Machine-learning estimates, not calculations

NiO(100) (Fm-3m) deposited on CuRhO<sub>2</sub>(01-12) (R-3m)
functional: estimated r2SCAN+rVV10
work of separation: 2.28 J/m^2

HoHg(100) (Pm-3m) deposited on Zr(0001) (P6<sub>3</sub>/mmc)
functional: estimated r2SCAN+rVV10
work of separation: 2.92 J/m^2

K(110)/baddeleyite-structured ZrO<sub>2</sub>(−111) stack
functional: estimated r2SCAN+rVV10
remark: this method failed a lab check: a work of adhesion's change between two substrates
work of separation: 0.56 J/m^2

TiIr<sub>3</sub>(111) (Pm-3m) deposited on LaRhO<sub>3</sub>(110) (Pnma)
functional: estimated r2SCAN+rVV10
remark: this method failed a lab check: work of separation
work of separation: 2.92 J/m^2